This document contains no calculations or measurements, only machine-learned estimates of what each named method would give. Some random noise has been added.

Within surrogate HSE06, the total association energy (energy released when the vacancy and all dopants come together, all species neutral) for a single N2MgV defect in germanium comes to 4.78 eV.
Q: What is the surrogate HSE06 neutral binding energy (referenced to the two isolated neutral defects, positive if pairing is favoured) for Al substituting for Ge directly beside a single In atom replacing Ge in germanium? A: 0.1 eV.
Estimated defect-defect binding energy for a substitutional As atom and a substitutional Hf atom in adjacent positions in the Si lattice (remark: all defects neutral) (surrogate HSE06): 0.87 eV.
Note that the surrogate HSE06 neutral binding energy (referenced to the two isolated neutral defects, positive if pairing is favoured) for the Pt interstitial in the first coordination shell of one Pd atom in an interstitial position in germanium is 1.1 eV.
According to surrogate HSE06, the association energy (energy released on pairing, with all species neutral) for the 1NN complex of a single Mn atom replacing Si with the Mg-on-Si substitution in SiGe (F-43m) equals 0.3 eV.
Result for the nearest-neighbour configuration of the Ru interstitial and Pt substituting for Si in SiGe (F-43m) (remark: all defects neutral), surrogate HSE06 level, binding energy: 1.53 eV.
Using surrogate HSE06, we find that the stepwise interstitial binding energy for the Ta_i defect added to the GaV cluster in Ge (Fd-3m) (remark: all defects neutral) is 3.20 eV.
Density functional theory with surrogate HSE06 puts the binding energy (cost of moving the two defects far apart, all species neutral) for substitutional Ba on the Si site next to one Li atom in place of a host Ge atom in SiGe (F-43m) at 3.0 eV.
In the case of the CGe3V cluster in silicon (remark: all defects neutral), the cumulative binding energy from surrogate HSE06 is 1.83 eV.
Checked the surrogate HSE06 total vacancy-dopant binding energy for a vacant site bordered by one Sn and three Al in substitutional positions in silicon (remark: all defects neutral) and got 4.7 eV.
For the pair binding energy of an interstitial Nb atom immediately neighbouring a single Pt atom replacing Ge in germanium (remark: all defects neutral), surrogate HSE06 yields 1.7 eV.
The surrogate HSE06 prediction for the binding energy (separated minus paired, all defects neutral) of a single Ca atom replacing Ge in the first coordination shell of vanadium on the Si sublattice in SiGe, ordered as zinc blende (the real alloy is random) is 2.76 eV.
Entry for the first-neighbour pair formed by Sc at a site normally held by Si and one P atom in place of a host Ge atom in SiGe (F-43m): surrogate HSE06 binding energy (separated minus paired, all defects neutral) = 2.2 eV.
